Surrogate-model predictions

[ML-HSE] wurtzite AlN [P63mc], (Li_Al–Co_i) defect complex: binding energy Eb for (Li_Al-Co_i)^• formed from Li_Al′ + Co_i^•• (isolated defects minus complex) = 2.8 eV